Rough figures, taken from calculations and perturbed at random

| compound | space group | case | functional | remark | long-range migration barrier (in all three dimensions) [eV] |
|---|---|---|---|---|---|
| ZnTe | F-43m | W_int in the 0 charge state, zinc-blende, unpaired electrons: 4 | approximate r2SCAN | The search reached its limit of time before it had tried every likely hop, so a lower path is likelier than usual | 1.04 |